{"compound": "Ga0.875In0.125As/GaAs0.5625P0.375Sb0.0625 interface, (001) orientation, at the in-plane lattice constant of AlAs", "method": "ML-HSE06 + spin-orbit coupling", "remark": "this method failed a lab check", "hole barrier from the first layer into the second [eV]": 0.06}
{"compound": "ZnTe0.5Se0.5/Mg0.75Cd0.25S interface, (001) orientation, at the in-plane lattice constant of GaAs", "method": "ML-HSE06 + spin-orbit coupling", "remark": "this method failed a lab check", "hole barrier from the first layer into the second [eV]": 2.01}
{"compound": "GaAs/AlP0.5625As0.4375 interface, (001) orientation, at the in-plane lattice constant of In0.125Al0.875Sb", "method": "ML-HSE06 + spin-orbit coupling", "remark": "this method failed a lab check", "hole barrier from the first layer into the second [eV]": 0.58}
{"compound": "Ga0.25Al0.75As/Al0.625In0.375As interface, (001) orientation, at the in-plane lattice constant of GaAs", "method": "ML-HSE06 + spin-orbit coupling", "remark": "this method failed a lab check", "hole barrier from the first layer into the second [eV]": -0.22}
{"compound": "CdS0.5625Se0.4375/InAs on In0.25Al0.75As(001)", "method": "ML-HSE06 + spin-orbit coupling", "remark": "this method failed a lab check", "hole barrier from the first layer into the second [eV]": -1.20}
{"compound": "In0.75Ga0.25As0.5625P0.4375/Ga0.3125Al0.6875Sb interface, (001) orientation, at the in-plane lattice constant of InP", "method": "ML-HSE06 + spin-orbit coupling", "remark": "this method failed a lab check", "hole barrier from the first layer into the second [eV]": -0.74}
{"compound": "Zn0.8125Mg0.1875O/CdO interface, (10−10) orientation, at the in-plane lattice constant of ZnO", "method": "ML-HSE06 + spin-orbit coupling", "remark": "this method failed a lab check", "hole barrier from the first layer into the second [eV]": -0.41}
{"compound": "In0.5Al0.5As/InAs0.875P0.125 on GaAs(001)", "method": "ML-HSE06 + spin-orbit coupling", "remark": "this method failed a lab check", "hole barrier from the first layer into the second [eV]": -0.38}
{"compound": "Ga0.875In0.125N/InN interface, (0001) orientation, at the in-plane lattice constant of GaN", "method": "ML-HSE06 + spin-orbit coupling", "remark": "this method failed a lab check", "hole barrier from the first layer into the second [eV]": -0.67}
{"compound": "Al0.5625Ga0.4375As0.6875P0.3125/GaP on InAs(110)", "method": "ML-HSE06 + spin-orbit coupling", "remark": "this method failed a lab check", "hole barrier from the first layer into the second [eV]": -0.12}
{"compound": "InP0.6875As0.3125/AlSb0.375As0.625 interface, (001) orientation, at the in-plane lattice constant of GaP0.625Sb0.375", "method": "ML-HSE06 + spin-orbit coupling", "remark": "this method failed a lab check", "hole barrier from the first layer into the second [eV]": -0.19}
{"compound": "Al0.4375In0.5625As/Ga0.75Al0.25Sb interface, (001) orientation, at the in-plane lattice constant of GaSb", "method": "ML-HSE06 + spin-orbit coupling", "remark": "this method failed a lab check", "hole barrier from the first layer into the second [eV]": -0.58}
{"compound": "Ga0.75In0.25As/Al0.875Ga0.125As0.6875P0.3125 interface, (110) orientation, at the in-plane lattice constant of Si0.96Ge0.04", "method": "ML-HSE06 + spin-orbit coupling", "remark": "this method failed a lab check", "hole barrier from the first layer into the second [eV]": 0.84}
{"compound": "In0.3125Al0.6875As0.375Sb0.625/Al0.6875In0.3125As interface, (001) orientation, at the in-plane lattice constant of InP", "method": "ML-HSE06 + spin-orbit coupling", "remark": "this method failed a lab check", "hole barrier from the first layer into the second [eV]": 0.69}
{"compound": "Ga0.5625In0.4375P/Al0.6875In0.3125P interface, (001) orientation, at the in-plane lattice constant of Al0.9375Ga0.0625P", "method": "ML-HSE06 + spin-orbit coupling", "remark": "this method failed a lab check", "hole barrier from the first layer into the second [eV]": 0.40}
{"compound": "In0.25Al0.375Ga0.375As/Mg0.4375Zn0.5625Se interface, (001) orientation, at the in-plane lattice constant of In0.5625Al0.4375P", "method": "ML-HSE06 + spin-orbit coupling", "remark": "this method failed a lab check", "hole barrier from the first layer into the second [eV]": 1.17}